| Formula | Space group | Case | Theory | Result |
|---|---|---|---|---|
| BiAcTe | Pnma | (1 0 2) face | ML-r2SCAN | ionisation energy 4.21 eV |
| MgGd4O7 | Pmn21 | (101) surface | ML-r2SCAN | ionisation energy 5.28 eV |
| NiZr<sub>2</sub>Si | Amm2 | (0 0 1) face | ML-RPBE | E<sub>ads</sub> of COOH (RPBE) -1.83 eV |
| CuCo<sub>2</sub>Hf<sub>3</sub> | Cmmm | - | ML-r2SCAN | K<sub>0</sub> 145 GPa |